Estimates, from a fitted model

Table. ML-estimated band gap [electron volts].
Ba9B2C4Cl8 = 1.63
Cu0.5GePb1.75Se0.2S3.8 = 1.55
Pb0.9Sr0.1Te = 0.44
Ta2NiTe2O4 (space group C2/m) = 0.77
Eu0.92Ba0.08Zn2P2 = 1.22
InSn4As0.5Br5.5 = 1.85
RbLuZnSe3 (space group Cmcm) = 2.55
Li3GaP2 = 2.23
GaCoBiO4F = 2.11
PbC2O2N2 = 3.90
Pb3FeO4Cl = 2.04
Ag3PS3O = 2.34
Ga1.91Al0.09O3 (space group C2/m) = 4.96
K0.44Sr0.998Ce0.001PO4.561 = 6.18
SrTa2TeO9 = 3.82
Mn0.79Zn0.21GeN2 = 2.69
KB(TeO3)2 = 4.06
O4S4SiTb4 = 2.87
Ba0.3Mg0.7SnF4 = 4.86
Ca0.7Mg0.3In2S4 = 2.40
Li3EuGeHS5 = 2.31
RbEuGeS4 = 1.74
Zn4Sn3AgAs7 = 0.70
Bi0.77Sb1.23Se3 (space group Pnma) = 0.92